Machine-learning estimates, not calculations

ML-r2SCAN+rVV10 run on Fm-3m CaTe(100) on P4/nmm LaOCl(001) finished: work of separation = 0.26 J/m²
ML-r2SCAN+rVV10 run on film of hexagonal Ta2AlC(0001) on tetragonal ZrS(001) finished: work of separation = 2.71 J/m²